## Cu3Au8Sc2 (P2/m)
ML-r²SCAN results
real permittivity ε′ at 633 nm: -7

## Ti2MnCo9 (P4/mmm)
ML-r²SCAN results
best-axis ρλ: 12 ×10⁻¹⁶ Ω m²

## KTi2Y3O9 (P63/mmc)
ML-r²SCAN+U results
estimated dE_g^dir/d ln V: -1.5 eV

## SbNaTe2 (Pca21), at 300 K
ML-r²SCAN+rVV10 results
lattice contribution to the thermal diffusivity: 0.5 mm²/s

## C19H16S (Cc)
ML-r²SCAN+rVV10 shifted to the HSE06 gap results
Abbe no.: 13

## Mg6Pd5Au (Cmmm)
ML-r²SCAN results
small-sphere absorption in water over the 400–700 nm range: 30 μm²/μm³

## Fe2Ga3Mg5 (Ibam, #72)
ML-r²SCAN results
reflectance at 633 nm: 57 %

## Ag4HSr (F-43m, #216)
ML-r²SCAN results
cohesion energy calculated with SO coupling: 2.8 eV atom⁻¹

## Mg4NiAu (I422)
ML-r²SCAN results
C12: 53 GPa

## Al4Ge3PdS4 (R-3m, #166)
ML-HSE06 results
estimated lowest direct bandgap: 1.1 eV

## Al3Mn2SnTi (R-3m, #166)
ML-r²SCAN results
−Re(ε)/Im(ε) at a wavelength of 633 nm: 0.0

## Ag3Bi2Ge3Nb2Ti30 (Cmm2, #35)
ML-r²SCAN results
elastic modulus: 128 GPa

## Au3LaNi2 (Imm2, #44)
ML-r²SCAN results
longitudinal sound velocity: 3.8 km/s

## La2Sn3Bi4Sb2 (I4/mmm)
ML-r²SCAN+rVV10 results
reflectance at 650 nm: 68 %

## H14O6P2S2Te4Zn (C2/c, #15)
ML-r²SCAN+rVV10 shifted to the HSE06 gap results
birefringence at a wavelength of 589 nm: 0.4

## BaCuInMgSe4 (P2/m, #10)
ML-r²SCAN+rVV10 results
energy offset of the second conduction band from the first: 0.7 eV